Q: What does ML-HSE06+SOC give for Al0.75Ga0.25As0.375P0.4375Sb0.1875/Si0.46875Ge0.53125 on Si0.75Ge0.25(001) (remark: this method failed a lab check)?
A: The conduction band offset E_c(second layer) − E_c(first layer) is 0.0 eV.

Q: What does ML-DFT (r2SCAN) give for AgMn(WF₄)₂ (P3̄m1, trigonal)?
A: The CBM effective mass is 0.6 mₑ.

Q: What does ML-DFT (r2SCAN) give for CeNd₂Os₂ (Immm, orthorhombic) (remark: 4f levels left out)?
A: The estimated electronic band gap is 0.0 eV.

Q: What does ML-r2SCAN+rVV10 with HSE06 band edges give for monolayer PtTe2 on Pd(111) (remark: this method failed a lab check)?
A: The electron injection barrier is 1.0 eV.

Task: estimate the ML-hybrid DFT (HSE06) result for CsAl₈O₁₂ (P1, triclinic).
Answer: estimated electronic band gap 1.9 eV

Q: What does ML-r2SCAN+rVV10 with HSE06 band edges give for a Pt₃Sn (111)/La-terminated La₂SiO₅ (010) stack?
A: The electron injection barrier is 3.1 eV.

Task: estimate the ML-r2SCAN with HSE06 band edges result for a N atom occupying a S lattice site (N_{S}) in LiBiS₂ (Cmme, orthorhombic) (remark: further charges may be stable).
Answer: transition level ε(0/-1) measured from the VBM 0.1 eV

Task: estimate the ML-r2SCAN with HSE06 band edges result for a W atom occupying a Nb lattice site (W_{Nb}) in Ca₄Nb₂O₉ (P2₁/c, monoclinic) (remark: further charges may be stable).
Answer: transition level ε(0/-1) measured from the VBM 4.5 eV

Task: estimate the ML-r2SCAN+rVV10 result for amorphous Ta93Hf7 oxide (remark: a learned potential made the glass).
Answer: mass density 7.6 g cm⁻³

Task: estimate the ML-r2SCAN+rVV10 result for non-crystalline B₀.₇Ti₀.₁₉La₀.₁₁O₁.₅₉ (remark: a learned potential made the glass).
Answer: formation energy E_f -2.8 eV per atom

Task: estimate the ML-r2SCAN+rVV10 result for the MgF₂ (110) (P4₂/mnm)/SiSe₂ (010) (Ibam) interface (remark: this method failed a lab check).
Answer: ideal work of separation 0.2 J/m^2

Q: What does ML-DFT (r2SCAN) give for rock salt GdN (remark: without LO-TO splitting)?
A: The highest optical phonon frequency at Γ is 197 cm^-1.

Task: estimate the ML-hybrid DFT (HSE06) result for the Ga₂SiTe(112) surface (P4̄m2, tetragonal) (from the bulk band edges).
Answer: E_vac − E_VBM 5.0 eV

Q: What does ML-r2SCAN on a learned potential's paths give for migration of the N vacancy in 413 MAX phase AlTi₄N₃ (path: the easiest)?
A: The migration energy is 4.0 eV.

Q: What does ML-DFT (r2SCAN) give for the Rb₂Cd₃GeTe₃Se₃(010) surface (P1, triclinic)?
A: The specific surface energy is 0.2 J/m^2.

Q: What does ML-hybrid DFT (HSE06) give for a native Te interstitial (Teᵢ) in LaMgZn₈InTe₁₁ (Cm, monoclinic) (remark: further charges may be stable)?
A: The transition level ε(+1/0) measured from the VBM is 0.2 eV.

Task: estimate the ML-DFT (r2SCAN) result for Sc₉Zn₂Ni₇I₇O₄₇ (Fdd2, orthorhombic) (at 300 kelvin).
Answer: κ_L (isotopically pure) 4 W/(m K)

Task: estimate the ML-DFT (PBEsol) result for the UReB₄(110) surface (Pbam, orthorhombic).
Answer: work function 4.0 eV

Q: What does ML-DFT (r2SCAN) give for Be₃B₇Se₁₃F (R3c, rhombohedral) (remark: without LO-TO splitting)?
A: The highest optical phonon frequency at Γ is 839 cm^-1.

Task: estimate the ML-DFT (r2SCAN) result for a-Fe₀.₆₈Y₀.₁₈Ba₀.₁₄ (remark: a learned potential made the glass; the modulus is about 15% above a fully relaxed glass's).
Answer: Young's modulus of elasticity 48 GPa

Task: estimate the ML-DFT (r2SCAN) result for a neutral vacant W site (Va_{W}) in W₁₁MoO₃₆ (P1, triclinic) (W-rich).
Answer: defect formation energy 12.9 eV

Q: What does ML-DFT (r2SCAN) give for LiAlO₂ (Fd3̄m, cubic) (remark: without LO-TO splitting)?
A: The highest optical phonon frequency at Γ is 725 cm^-1.

Task: estimate the ML-DFT (r2SCAN) result for the Ta₂WB₂(301) surface (P4/mbm, tetragonal).
Answer: work function 4.3 eV

Task: estimate the ML-DFT (r2SCAN) result for the α-Ga₂O₃ (112̄0)–ZrCr₂ interface.
Answer: interfacial energy σ -3.6 J/m^2

Q: What does ML-DFT (r2SCAN) give for the WBe(112) surface (I4₁/amd, tetragonal)?
A: The ΔE_ads(NH₂) at the r²SCAN level is -1.3 eV.

Task: estimate the ML-DFT (r2SCAN) result for the Na₃TaO₄(100) surface (I4̄3m, cubic) (from the bulk band edges).
Answer: E_vac − E_VBM 5.5 eV

Q: What does ML-HSE06+SOC give for Al₀.₈₁₂₅In₀.₁₈₇₅P/Ga₀.₅Al₀.₅P, strained to GaAs (110) (remark: this method failed a lab check)?
A: The conduction band offset E_c(second layer) − E_c(first layer) is 0.1 eV.

Q: What does ML-DFT (r2SCAN) give for the Zr₃Be–a-ZrO₂ interface, with 7 O/nm² at the interface (remark: a learned potential made the glass; this method failed a lab check)?
A: The effective gate work function φ_m,eff is 3.6 eV.

Task: estimate the ML-DFT (r2SCAN) result for the Na₃Tb₃Zr₃Ga₄Si₆O₃₀(011) surface (P2₁/c, monoclinic).
Answer: specific surface energy 1.3 J/m^2

Q: What does ML-HSEsol give for Li₁₆Bi₇AlCl₄₀ (Cm, monoclinic)?
A: The ΔE_f is -1.6 eV per atom.

Task: estimate the ML-r2SCAN+rVV10 result for non-crystalline Y₀.₅₂Hf₀.₂₉Lu₀.₁₉O₁.₆₅ (remark: a learned potential made the glass).
Answer: formation energy E_f -3.8 eV per atom

Task: estimate the ML-r2SCAN with HSE06's shift result for non-crystalline tungsten phosphorus oxynitride (W₀.₈₅P₀.₁₅O₂.₄₂₈N₀.₃₃₁) (remark: a learned potential made the glass; this method failed a lab check).
Answer: estimated optical band gap (Tauc) 3.6 eV